Surrogate-model predictions for real and hypothetical materials

ML-r²SCAN+rVV10 predicts that amorphous aluminum silicon zirconium oxynitride (Si/(Al+Si+Zr) = 0.45, Zr/(Al+Si+Zr) = 0.08, N/(N+O) = 0.41) (remark: a learned potential made the glass) has a per-atom formation energy of -2.29 eV atom⁻¹.

ML-r²SCAN+rVV10 gives amorphous As0.1Sb0.22S0.68 (remark: a learned potential made the glass) a per-atom formation energy of -0.09 eV atom⁻¹.

ML-r²SCAN+rVV10 gives amorphous Si0.85K0.15O1.78 (remark: a learned potential made the glass) a per-atom formation energy of -2.93 eV atom⁻¹.

ML-r²SCAN+rVV10 gives amorphous aluminum oxynitride (N/(N+O) = 0.42) (remark: a learned potential made the glass) a per-atom formation energy of -2.37 eV atom⁻¹.

ML-r²SCAN+rVV10 gives amorphous Ti0.19Si0.41O0.4 (2.359 g/cc) (remark: a learned potential made the glass) a per-atom formation energy of -1.72 eV atom⁻¹.

ML-r²SCAN predicts that amorphous Ni0.57Fe0.3B0.13 (remark: a learned potential made the glass) has a per-atom formation energy of 0.00 eV atom⁻¹.

ML-r²SCAN+rVV10 gives amorphous Sb0.18Se0.42S0.4 (remark: a learned potential made the glass) a per-atom formation energy of 0.01 eV atom⁻¹.

ML-r²SCAN+rVV10 predicts that amorphous Si51Y25La18Zr6 oxynitride with 48% N (remark: a learned potential made the glass) has a per-atom formation energy of -2.46 eV atom⁻¹.

ML-r²SCAN+rVV10 predicts that amorphous Ta0.76Ti0.11Al0.09Sr0.04O2.29 (remark: a learned potential made the glass) has a per-atom formation energy of -3.09 eV atom⁻¹.

ML-r²SCAN+rVV10 gives amorphous Ag6Se45Te49 (remark: a learned potential made the glass) a per-atom formation energy of 0.10 eV atom⁻¹.

ML-r²SCAN+rVV10 predicts that amorphous C74B9Sr11O6 at 2.525 g/cm³ (remark: a learned potential made the glass) has a per-atom formation energy of -0.05 eV atom⁻¹.

ML-r²SCAN+rVV10 gives amorphous Al62Li30Si8 oxide (remark: a learned potential made the glass) a per-atom formation energy of -3.02 eV atom⁻¹.